Surrogate-model predictions

{"formula": "Bi(0001) (R-3m)/K3Sb(0001) (P63/mmc) interface", "xc": "surrogate r2SCAN+rVV10", "remark": "this method failed a lab check: work of separation", "work of separation per unit area [J/m²]": 0.39}
{"formula": "Ca(110) (Fm-3m)/Ti2AlC(0001) (P63/mmc) interface", "xc": "surrogate r2SCAN+rVV10", "work of separation per unit area [J/m²]": 1.86}
{"formula": "AgCoO2(0001) (P63/mmc)/AlPO4(0001) (P3121) interface", "xc": "surrogate r2SCAN+rVV10", "work of separation per unit area [J/m²]": 1.33}
{"formula": "In(101) (I4/mmm)/MgPd(100) (Pm-3m) interface", "xc": "surrogate r2SCAN+rVV10", "work of separation per unit area [J/m²]": 2.83}
{"formula": "CuAu(001) (P4/mmm)/V3B2(100) (P4/mbm) interface", "xc": "surrogate r2SCAN+rVV10", "work of separation per unit area [J/m²]": 4.57}
{"formula": "Th2N2Te(103) (I4/mmm)/CoAl2O4(110) (Fd-3m) interface", "xc": "surrogate r2SCAN+rVV10", "work of separation per unit area [J/m²]": 1.58}
{"formula": "Fe4N(100) (Pm-3m)/LaRu2(110) (Fd-3m) interface", "xc": "surrogate r2SCAN+rVV10", "work of separation per unit area [J/m²]": 4.42}
{"formula": "Pt3Ge(101) (I4/mcm)/Mo(110) (Im-3m) interface", "xc": "surrogate r2SCAN+rVV10", "work of separation per unit area [J/m²]": 4.61}
{"formula": "I-42d CuAlSe2(101) on I4/mmm Sr2TiO4(110)", "xc": "surrogate r2SCAN+rVV10", "work of separation per unit area [J/m²]": 1.48}
{"formula": "BaCl2(100) (Pnma)/PbCl2(100) (Pnma) interface", "xc": "surrogate r2SCAN+rVV10", "work of separation per unit area [J/m²]": 0.46}
{"formula": "Im-3m Cr(110) on I-4 Zr3Te(110)", "xc": "surrogate r2SCAN+rVV10", "work of separation per unit area [J/m²]": 3.59}
{"formula": "Y5Si3(10-10) (P63/mcm)/YN(100) (Fm-3m) interface", "xc": "surrogate r2SCAN+rVV10", "remark": "this method failed a lab check: work of separation", "work of separation per unit area [J/m²]": 1.56}